Surrogate-model predictions

formula  symmetry  system  functional  remark  result
silicon  -  C–vacancy complex (C_i–V_Si)  ML-predicted HSE06  -  E_bind (V_Si (q = 0) + C_i (q = +1) -> (V_Si-C_i) (q = +1), > 0 is attractive) 3.17 eV
α-Al2O3  R-3c  vacancy of Al next to interstitial C  estimated HSE06  -  E_bind (V_Al (q = -3) + C_i (q = 0) -> (V_Al-C_i) (q = -3), > 0 is attractive) 1.16 eV
ordered Hf0.5Zr0.5O2  Pc  N–Be complex (N_O–Be_Zr), ordered alloy structure  estimated HSE06  shallow levels aren't counted  (+2/+1) thermodynamic transition level above the valence band edge 2.21 eV
germanium  -  vacancy–Zn complex (V_Ge–Zn_Ge)  ML-estimated HSE06  shallow levels aren't counted  (-1/-2) thermodynamic transition level above the valence band edge 0.29 eV